Surrogate-model predictions

We ran ML-predicted r2SCAN+rVV10 on a Pm-3m PrMg(100)/P6₃/mmc BaAgP(10-10) junction (remark: this method failed a lab check: work of separation) and found that its ideal work of separation is 1.35 J/m^2.
We ran ML-predicted r2SCAN+rVV10 on a P6₃/mmc Zr(10-11)/P6₃/mmc Ho(0001) junction and found that its ideal work of separation is 2.82 J/m^2.
We ran ML-predicted r2SCAN+rVV10 on Os(0001) on a BaF₂(111) substrate (remark: this method failed a lab check: a work of adhesion's change between two substrates) and found that its ideal work of separation is 0.67 J/m^2.
We ran ML-predicted r2SCAN+rVV10 on Sr(111) on a Si-terminated Ti₃SiC₂(0001) substrate (remark: this method has passed no lab check, and failed one on pairs that react) and found that its ideal work of separation is 2.26 J/m^2.
When a Fm-3m Ag(110)/Fm-3m NdTe(100) junction is calculated with ML-predicted r2SCAN+rVV10, the ideal work of separation is 1.17 J/m^2.
We ran ML-predicted r2SCAN+rVV10 on La(001) on a LaOCl(001) substrate (remark: this method failed a lab check: a work of adhesion's change between two substrates) and found that its ideal work of separation is 0.61 J/m^2.
When a Fd-3m LaMg₂(100)/Pnnm In₄Se₃(010) junction is calculated with ML-predicted r2SCAN+rVV10 (remark: this method failed a lab check: work of separation), the ideal work of separation is 1.56 J/m^2.
When a P6/mmm MgB₂(0001)/I-42d CuAlSe₂(110) junction is calculated with ML-predicted r2SCAN+rVV10 (remark: this method failed a lab check: work of separation), the ideal work of separation is 1.39 J/m^2.
When Fm-3m PbTe(100) on Fm-3m NaBr(100) is calculated with ML-predicted r2SCAN+rVV10, the ideal work of separation is 0.24 J/m^2.
When Cmcm TiSi2(010) on F-43m BN(110) is calculated with ML-predicted r2SCAN+rVV10 (remark: this method failed a lab check: work of separation), the ideal work of separation is 2.19 J/m^2.
We ran ML-predicted r2SCAN+rVV10 on an Ibam V₆Si₅(010)/Fm-3m Cu(110) junction and found that its ideal work of separation is 3.32 J/m^2.
When P63/mmc Cd(0001) on Pnma Na2S5(110) is calculated with ML-predicted r2SCAN+rVV10 (remark: this method failed a lab check: work of separation), the ideal work of separation is 0.37 J/m^2.
When an Im-3m Ta(110)/C2/c ZnSiO₃(100) junction is calculated with ML-predicted r2SCAN+rVV10 (remark: this method failed a lab check: work of separation), the ideal work of separation is 2.1 J/m^2.
When an I4/mcm Co₂B(211)/Fm-3m CoSi₂(110) junction is calculated with ML-predicted r2SCAN+rVV10, the ideal work of separation is 4.42 J/m^2.
When a Cmmm CdUO₄(010)/I-42d SiO₂(001) junction is calculated with ML-predicted r2SCAN+rVV10, the ideal work of separation is 1.91 J/m^2.
We ran ML-predicted r2SCAN+rVV10 on an I4/mcm Ta₅Si₃(110)/F-43m InP(110) junction (remark: this method failed a lab check: work of separation) and found that its ideal work of separation is 2.66 J/m^2.
When Cu(111) on a Bi₂O₃(−101) substrate is calculated with ML-predicted r2SCAN+rVV10 (remark: this method failed a lab check: a work of adhesion's change between two substrates), the ideal work of separation is 0.87 J/m^2.
When a Pm-3m TiRu(100)/Pm-3m HfRu(100) junction is calculated with ML-predicted r2SCAN+rVV10, the ideal work of separation is 5.57 J/m^2.
We ran ML-predicted r2SCAN+rVV10 on a P4/mmm FePt(001)/R-3m CuCrO₂(1-102) junction (remark: this method failed a lab check: work of separation) and found that its ideal work of separation is 2.14 J/m^2.
When Pm-3m LuPd(111) on R-3m RbHoSe2(10-14) is calculated with ML-predicted r2SCAN+rVV10 (remark: this method failed a lab check: work of separation), the ideal work of separation is 1.15 J/m^2.
We ran ML-predicted r2SCAN+rVV10 on CuPd(110) on YOF(0001) (rhombohedral oxyfluoride structure) (remark: this method failed a lab check: a work of adhesion's change between two substrates) and found that its ideal work of separation is 0.54 J/m^2.
When a Fm-3m Cu(111)/Pa-3 MgSe₂(110) junction is calculated with ML-predicted r2SCAN+rVV10 (remark: this method failed a lab check: work of separation), the ideal work of separation is 1.59 J/m^2.
We ran ML-predicted r2SCAN+rVV10 on a Fm-3m RbCl(110)/Pm-3m TlBr(110) junction and found that its ideal work of separation is 0.34 J/m^2.
We ran ML-predicted r2SCAN+rVV10 on Fm-3m Cu(111) on Ccce AuSn4(001) and found that its ideal work of separation is 1.95 J/m^2.